Estimates, from a fitted model

Columns: ML-estimated Young's modulus [GPa]; ML-estimated highest optical phonon frequency [wavenumbers]; ML-estimated volume per atom [Å³ per atom]; ML-estimated point of fusion [K]; ML-estimated room-temperature thermal conductivity [W/(m K)]
Ag2S0.97Te0.03 is 29.4, 281, 19.09, 1049, 0.30
titanium aluminum gallium carbide (Ti2Al0.2Ga0.8C) is 262, 651, 13.69, 2110, 31
KNaO is 51, 314, 17.13, 1044, 2.7
intermetallic Hf0.06Ti0.94 is 118, 237, 17.88, 1782, 17
Ti2.15Mn0.85 is 145, 306, 15.47, 1501, 10
titanium tungsten carbide (Ti0.5W0.5C) is 519, 723, 10.15, 3123, 36
intermetallic Zn0.8148Al0.0252Ni0.18Pt0.98 is 188, 264, 14.11, 1485, 64
MgZrO3 is 239, 702, 11.21, 2349, 7.3